Machine-learning estimates, not calculations

We ran ML-estimated HSE06 on mobile interstitial Ru [+2] in silicon and found that its migration barrier is 1.44 eV.
When O_Te–V_Te pair [0] in zinc-blende CdTe is calculated with ML-estimated r2SCAN, the energy barrier for diffusion (excluding formation) is 1.68 eV.
We ran surrogate r2SCAN on the Ge interstitial in charge state +4 in ZnS (zinc-blende) and found that its energy barrier for diffusion (excluding formation) is 1.76 eV.
When the interstitial Ti atom with charge +3 in SiC (4H) is calculated with ML-estimated r2SCAN, the migration barrier is 2.71 eV.
When Ti migration by the interstitial mechanism in SnO in P4/nmm (tetragonal, charge +2) is calculated with ML-predicted r2SCAN, the migration barrier is 1.04 eV.
We ran surrogate r2SCAN on migration of interstitial N in ZrSiO4 in I41/amd (zircon-type, charge -1) and found that its migration barrier is 1.27 eV.
When Ta migration by the interstitial mechanism in CaF2 in Fm-3m (fluorite-type, charge +3) is calculated with surrogate r2SCAN, the energy barrier for diffusion (excluding formation) is 2.16 eV.
We ran ML-r²SCAN on vanadium migration by the interstitial mechanism in YOF in R-3m (rhombohedral, charge +5) and found that its migration barrier is 2.38 eV.
We ran ML-predicted r2SCAN on Be(i) in the +2 charge state in GaSb in F-43m (zinc-blende) and found that its activation energy for migration is 0.4 eV.
We ran estimated r2SCAN on the As_Ni–V_Ni complex in NiSi2 in Fm-3m (fluorite-type) and found that its rate-limiting migration barrier is 3.16 eV.
We ran ML-estimated r2SCAN on the -2 state of Se_i in rock-salt MgO and found that its energy barrier for diffusion (excluding formation) is 1.78 eV.
When Ag(i), q = +1 in C in Fd-3m (diamond-cubic) is calculated with ML-predicted r2SCAN, the energy barrier for diffusion (excluding formation) is 2.73 eV.
When Cu migration by the interstitial mechanism in HfO2 in P21/c (monoclinic, charge -1) is calculated with surrogate r2SCAN, the kinetic barrier to long-range diffusion is 1.98 eV.
When interstitially diffusing Sn in charge state 0 in zinc-blende AlAs is calculated with ML-HSE06, the migration energy is 1.04 eV.
When the interstitial Ge atom, q = +4 in Y3Al5O12 (garnet) is calculated with ML-predicted HSE06, the migration barrier is 1.45 eV.
When the +3 state of mobile interstitial Ga in bixbyite In2O3 is calculated with ML-estimated HSE06, the migration energy is 1.04 eV.
When S(i) in the -2 charge state in cuprite Cu2O is calculated with ML-estimated r2SCAN, the long-range migration barrier is 0.39 eV.
We ran ML-predicted r2SCAN on Cd on the Sc site paired with a Sc vacancy [-4] in bixbyite Sc2O3 and found that its rate-limiting migration barrier is 2.37 eV.
When the Be interstitial, q = 0 in zinc-blende GaAs is calculated with ML-estimated HSE06, the migration barrier is 0.87 eV.
When the Br_Ir–V_Ir complex in Ir in Fm-3m (fcc) is calculated with ML-estimated r2SCAN, the migration energy is 1.82 eV.
When the B interstitial carrying total charge +3 in orthorhombic YF3 is calculated with surrogate r2SCAN, the diffusion barrier is 1.16 eV.
We ran ML-HSE06 on vacancy-assisted Ti on Be sites (with V_Be), q = 0 in BeO in P63mc (wurtzite) and found that its diffusion barrier is 2.26 eV.
When O in interstitial configuration, q = +2 in AlN in P63mc (wurtzite) is calculated with ML-r2SCAN, the migration barrier is 2.18 eV.
We ran ML-estimated r2SCAN on the Zr_Si–V_Si complex in fluorite-type CoSi2 and found that its energy barrier for diffusion (excluding formation) is 2.18 eV.
When La substituting Mo and migrating via a Mo vacancy in Mo in Im-3m (bcc) is calculated with ML-estimated r2SCAN, the rate-limiting migration barrier is 1.79 eV.
When As hopping via vacancies in Al2O3 in R-3c (corundum, on O's site, paired with a vacancy of O, charge +1) is calculated with ML-predicted HSE06, the energy barrier for diffusion (excluding formation) is 2.89 eV.
We ran surrogate r2SCAN on vanadium hopping between interstitial positions in germanium in Fd-3m (diamond-cubic, neutral) and found that its migration barrier is 0.93 eV.
We ran ML-predicted r2SCAN on P_O bound to a nearest-neighbour O vacancy in the -1 charge state in SiO2 in P3221 (α-quartz) and found that its activation energy for migration is 4.72 eV.
We ran surrogate r2SCAN on Ti migration by the vacancy mechanism in Y2O3 in Ia-3 (bixbyite, on Y's site, paired with a vacancy of Y, charge -4) and found that its activation energy for migration is 2.45 eV.
When interstitial Br diffusion in La2O3 in P-3m1 (hexagonal, charge -1) is calculated with estimated HSE06, the migration barrier is 0.93 eV.
When La atom at an interstitial site in the +3 charge state in ZnSe (zinc-blende) is calculated with surrogate r2SCAN, the migration barrier is 1.43 eV.